Output of a DFT surrogate for materials that may not exist (not calculations)

| crystal | symmetry | system | theory | four-phonon scattering as a percentage of all scattering of heat-carrying phonons |
|---|---|---|---|---|
| La2O2(SeO4) | C2/c, No. 15 | at T = 300 K | ML-r²SCAN | 6.9 |
| AlSI | Pbca, No. 61 | at T = 300 K | ML-r²SCAN+rVV10 | 15.3 |
| MgNi4O5 (magnesium nickel oxide) | P3m1, No. 156 | at T = 300 K | ML-r²SCAN | 5.8 |
| Ba2Ge3O8 | P2_1/c, No. 14 | at T = 300 K | ML-r²SCAN | 18.1 |